Properties predicted by machine learning for known or invented materials (not first-principles results)

We ran ML-HSE on YOF (space group P6_3/mmc) and found that its estimated VBM–CBM gap is 6.49 eV.

When Ta2ZrNiZn3As4 (space group Pm) is calculated with ML-r²SCAN, the Drude plasma frequency is 1.89 eV.

When a Mg6Si2Sb(110) slab (space group P-42m) is calculated with ML-r²SCAN, the surface energy is 0.65 J m⁻².

When the Sr0.5Pb0.5Hf0.5Ti0.5O3/Pb0.5Ba0.5SnO3 interface, (001) orientation, at the in-plane lattice constant of LSAT is calculated with an ML model of a dielectric-dependent hybrid with spin–orbit coupling (remark: this method failed a lab check), the conduction-band offset (Ba0.5Pb0.5SnO3 minus Sr0.5Pb0.5Hf0.5Ti0.5O3) is -0.96 eV.

When Bi migration by the vacancy mechanism in La6BiSb3O17 (space group C2/m) (charge: 3, path: the easiest) is calculated with ML-r²SCAN on a learned potential's paths, the migration barrier Em is 2.51 eV.

We ran ML-r²SCAN with HSE06 band edges on V3Pd on a ZnO(0001) substrate (remark: this method failed a lab check) and found that its Schottky barrier Φn is -0.77 eV.

When SrYPdGa (space group Amm2) is calculated with ML-r²SCAN, the bulk modulus K is 50.0 GPa.

We ran ML-r²SCAN+rVV10 with HSE06 band edges on a ZrTe2 contact to h-BN monolayer (remark: this method failed a lab check) and found that its Schottky barrier Φn is 3.85 eV.

We ran ML-r²SCAN+rVV10 on Na2LiSbBr6 (space group R-3) and found that its effective mass of electrons is 1.02 m_e.

We ran ML-r²SCAN with HSE06 band edges on a H interstitial in Na2Ge3P3 (space group C2/m) (in the growth limit that most favours this defect) (remark: further charges may be stable) and found that its defect formation energy at mid-gap is 1.35 eV.

We ran ML-r²SCAN+rVV10 on Rb3Sb2Cl9 (space group P-3m1) (remark: without LO-TO splitting) and found that its highest Γ-point phonon frequency is 305 cm^-1.

When Fe3Co4O7F (space group P63mc) is calculated with ML-HSE, the ΔEf is -1.54 eV per atom.

We ran ML-r²SCAN+D3 on melt-quenched amorphous GaGeAsTeS (atomic ratio Ga:Ge:As:Te:S = 11:38:4:15:32) (remark: a learned potential made the glass) and found that its estimated electronic gap not counting tail states is 1.39 eV.

When ordered LaSn0.25Si0.75 (space group Cm) is calculated with ML-r²SCAN, the ΔEf is -0.79 eV per atom.

When Al15C8SbS8 (space group C2) is calculated with ML-r²SCAN and r²SCAN+rVV10, the high-frequency relative permittivity is 7.02.

When Ru(0001) on a KCl(001) substrate is calculated with ML-r²SCAN+rVV10 with HSE06 band edges, the Schottky barrier Φn is 2.70 eV.

When melt-quenched amorphous Si28.1Sr7.9O64 is calculated with ML-r²SCAN (remark: a learned potential made the glass), the energy of formation per atom is -3.01 eV per atom.

We ran ML-r²SCAN+rVV10 on melt-quenched amorphous KTeS (atomic ratio K:Te:S = 20:41:39) (remark: a learned potential made the glass) and found that its ΔE_form is -0.22 eV per atom.

We ran ML-HSE on La2CuFeO6 (space group C2/m) and found that its high-frequency relative permittivity is 7.76.

When the β-Al0.25In0.5Ga1.25O3/β-AlGaO3 interface, (−201) orientation, at the in-plane lattice constant of β-Ga2O3 is calculated with an ML model of a dielectric-dependent hybrid with spin–orbit coupling (remark: this method failed a lab check), the conduction-band offset (β-AlGaO3 minus β-Al0.25In0.5Ga1.25O3) is 0.88 eV.

When ordered CdTe0.8S0.2 (space group I-4m2) is calculated with ML-r²SCAN, the ΔEf is -0.58 eV per atom.

When Na3Y4AgSe2S6 (space group R3) is calculated with ML-HSE, the estimated VBM–CBM gap is 2.94 eV.

When a Sr3MgO4(100) slab (space group Pbcm) is calculated with ML-r²SCAN+rVV10, the E_vac − E_VBM is 3.86 eV.

When CaAl2CO6 (space group C2) is calculated with ML-r²SCAN, the effective mass of electrons is 0.66 m_e.

When P on Te's site in HgZn7Te8 (space group P-42m) is calculated with an ML model of the study of a defect (r²SCAN, against HSE06's band edges) (remark: further charges may be stable), the defect formation enthalpy at mid-gap EF under the growth conditions most favourable to the defect is 0.30 eV.

When the (0001) surface of Li8PuO6 (space group R-3) is calculated with an ML model of the study of adsorption in HSE06+D4 (starting from r²SCAN's structures), the ΔE_H* (HSE06+D4) is -0.10 eV.

We ran ML-r²SCAN on the (111) surface of MgTaSn (space group P4/nmm) and found that its surface energy is 1.15 J m⁻².

We ran ML-r²SCAN+rVV10 with HSE06 band edges on a VSe2 contact to InSe monolayer (remark: this method failed a lab check) and found that its Schottky barrier Φn is 1.05 eV.

When Y10Tl2Ga3 (space group P3m1) is calculated with ML-r²SCAN, the resistivity ρ at 300 K is 208 μΩ·cm.

When a KCl(100)/β-MoTe2(001) junction is calculated with ML-r²SCAN+rVV10 (remark: this method failed a lab check), the ideal work of separation (W_sep) is 0.21 J m⁻².

When a Ta4V3Pd(110) slab (space group P4/mmm) is calculated with an ML model of the study of adsorption in HSE06+D4 (starting from r²SCAN's structures), the E_ads of CO (HSE06+D4) is -3.45 eV.

We ran ML-r²SCAN+rVV10 on the (20-1) surface of Pd2Te2S (space group C2/m) and found that its work function Φ is 4.95 eV.